Estimates, from a fitted model

Columns: ML-estimated band gap [eV]; ML-estimated bulk modulus [GPa]; ML-estimated formation enthalpy [eV per atom]
Pd(ClO₃)₂ 2.38 15.4 -0.19
Li₀.₉₅Zn₀.₀₅Ge₁.₉₅Al₀.₀₅N₃ 3.85 140 -0.52
InAsSe 1.12 31.0 -0.40
Nb₂Cs₃CuSe₁₂ (P2₁/c, no. 14) 1.22 17.6 -0.83
Na₃TbSe₃ 2.55 32.3 -1.59
Ag₂CuO₂ 1.03 95 -0.41
Si₀.₄₄Ti₀.₅₆O₂ 3.86 125 -3.21
Fe₃BCNCl₂ 1.85 63 -0.51
CsPbBr₀.₇Cl₂.₃ 2.79 18.6 -1.61
Si0.99Ge0.01BiTe3 0.25 31.2 -0.20
Pnma La2InCsSe5 2.23 35.2 -1.73
C222 SrHf3Fe2O10 2.23 173 -3.08
Sr₃N₂ 0.99 61 -0.70
Cs₃Hf₂Ta₅Se₀.₀₄S₁₇.₉₆ 1.41 29.0 -1.33
P30Li16N8.94C0.06 1.86 38.2 -0.43
La₀.₅₈₈Eu₀.₃₉₂FeO₃ (Pnma, no. 62) 1.86 158 -2.79